Machine-learning estimates for materials that may not exist (not first-principles results)

Formula	Space group	Functional	Remark	Eg (r2SCAN, no SOC) [eV]
Cs₂HgSb₄S₈	C2/m, monoclinic	ML-DFT (r2SCAN)	-	1.84
Sb3SeBr4Cl3	P3m1	ML-DFT (r2SCAN)	-	2.16
Li₅NFCl	Imm2, orthorhombic	ML-DFT (r2SCAN)	-	2.65
Cs₂Ca₅P₄	R3, rhombohedral	ML-DFT (r2SCAN)	-	2.04
RbGaAs2O7	P-1	ML-DFT (r2SCAN)	-	3.81
IrAsP	P2₁/c, monoclinic	ML-DFT (r2SCAN)	-	0.95
KDyO₂	P2₁/c, monoclinic	ML-DFT (r2SCAN)	4f levels left out	4.20
CeCdF6	R-3	ML-DFT (r2SCAN)	-	3.04
thulium disilicate (Tm₂Si₂O₇)	Fd3̄m, cubic	ML-DFT (r2SCAN)	4f levels left out	5.46
C₂Cl₆S₂	P2₁/c, monoclinic	ML-DFT (r2SCAN)	-	3.17
Sr₂Y₂SiS₇	Amm2, orthorhombic	ML-DFT (r2SCAN)	-	2.70
GdCaCoO₄	I4mm, tetragonal	ML-DFT (r2SCAN)	-	1.01